Estimates, from a fitted model

Table. ML-estimated band gap energy [eV].
Sr2Cr1.5Re0.5O6 | 1.1
Rb3Na9HfSe8 | 2.6
CsHf1.2W0.8O6 | 3.5
HoCoSe3 | 0.48
Tm2Cu2AsO7 | 2.7
Zn0.95Cd0.05S | 3.5
CaB | 2.1
Ca2Si2Se | 0.9
NaLa2NbO6 (P21/c) | 3.9
CaSb2MoO7 | 3.2
Mn0.48Zn0.52GeN2 | 2.6
SrZnSnSe4 | 2.1
Dy0.05Ce0.95Tl2S7As2 | 1.8
BiOBr0.28I0.72 (P4/nmm) | 1.8
RbAg2PS4 (I-42m, no. 121) | 3.0
SrLiB0.25In0.75S3 | 3.1